compound & theory & density (d) [g/cm3] \\
\hline
amorphous Si73Ta27 oxynitride with 37% N & an ML model of a learned potential & 4.17 \\
amorphous germanium-silicon-tellurium-selenium (13 at.% Ge, 37 at.% Si, 32 at.% Te and 18 at.% Se) & an ML model of a learned potential & 4.03 \\
amorphous Si55Sc20Ta16Ti9 oxynitride with 37% N & an ML model of a learned potential & 3.99 \\
amorphous Si93Mg5Ti2 oxynitride with 39% N & an ML model of a learned potential & 2.64 \\